Surrogate-model predictions

compound & method & remark & work of separation per unit area [J m⁻²] \\
\hline
Ti₂N(110)/BaAu₂O₄(112) & surrogate r²SCAN+rVV10 & this method failed a lab check: work of separation & 7.36 \\